Estimates for ideal, clean interfaces

{"compound": "Pb(111)/β-silicon nitride-structured Si₃N₄(101̄0) interface", "method": "ML-r²SCAN+rVV10", "remark": "this method failed its lab check", "work of interfacial separation per unit area [J/m2]": 0.7}